Estimated by a model fitted to DFT

Fm-3m Ni(100) on Fm-3m Ag(100) was studied in estimated r2SCAN+rVV10, where its work of separation equals 2.99 J/m².
Within estimated r2SCAN+rVV10, Fd-3m ScNi2(111) on P-6m2 WC(11-20) is found to have a work of separation of 4.32 J/m².
the Fm-3m Ni(111)/P-6m2 MoP(10-11) interface was studied in estimated r2SCAN+rVV10, where its work of separation equals 4.26 J/m².
Within estimated r2SCAN+rVV10, Al(111) on O-ended PtCoO2(0001) (delafossite structure) (remark: this method has passed no lab check, and failed one on pairs that react) is found to have a work of separation of 4.56 J/m².
the I4/mmm NbGa3(001)/Fd-3m HfMo2(100) interface was studied in estimated r2SCAN+rVV10, where its work of separation equals 4.34 J/m².
Within estimated r2SCAN+rVV10, Fd-3m Mg2GeO4(110) on P212121 Ag2SiO3(001) is found to have a work of separation of 1.33 J/m².
Im-3m Mo(110) on Cmcm SrSn(001) was studied in estimated r2SCAN+rVV10, where its work of separation equals 2.07 J/m².
the P-31m Ta2N(11-2-1)/Pm-3m VIr3(111) interface was studied in estimated r2SCAN+rVV10, where its work of separation equals 4.94 J/m².
Within estimated r2SCAN+rVV10, the Pnnm CrB4(101)/Fm-3m ScSe(100) interface is found to have a work of separation of 2.01 J/m².
the F-43m ZnSe(110)/P2_13 RuSi(110) interface was studied in estimated r2SCAN+rVV10, where its work of separation equals 1.16 J/m².
Within estimated r2SCAN+rVV10, the Pbcn Mo2C(010)/Im-3m Mo(100) interface is found to have a work of separation of 5.13 J/m².
Within estimated r2SCAN+rVV10, the Pnnm PtGe2(110)/P-6m2 TaN(10-10) interface is found to have a work of separation of 1.21 J/m².
Within estimated r2SCAN+rVV10, the I4/mmm Sr2TiO4(110)/I-42d AgAlSe2(110) interface is found to have a work of separation of 0.64 J/m².
the Pnnm PtGe2(101)/P4/nmm AgLaOS(001) interface was studied in estimated r2SCAN+rVV10 (remark: this method failed a lab check: work of separation), where its work of separation equals 1.5 J/m².
the Pm-3m LaMg(110)/Pnma PrScO3(001) interface was studied in estimated r2SCAN+rVV10 (remark: this method failed a lab check: work of separation), where its work of separation equals 1.74 J/m².
the I4/mmm Mn2Au(103)/P6_3/mmc Zr(0001) interface was studied in estimated r2SCAN+rVV10, where its work of separation equals 3.35 J/m².